Machine-learning estimates, not calculations

formula, system, method, migration barrier [eV]
rhombohedral yttrium oxide fluoride, "interstitial Ru diffusion, net charge 0", surrogate HSE, 1.78